Estimates, from a fitted model

# ML-estimated longitudinal speed of sound [km·s⁻¹]; ML-estimated formation enthalpy [eV/at.]; ML-estimated thermal conductivity [W/(m K)]
MnH4SO6: 4.89, -1.5, 1.60
RhSi3W3: 5.8, -0.40, 9.3
AlGeTe3: 3.00, -0.34, 1.05
AlZnIn3Ag2S8: 4.29, -0.77, 1.01
H2SiNi2Se5: 3.40, -0.35, 2.14
B0.1C0.9Br4: 2.06, -0.03, 1.03
Mg1.5Ba0.5Si0.49Sn0.5Bi0.01: 4.81, -0.41, 1.78
K2Cr0.9Fe0.1O4: 3.97, -2.0, 1.55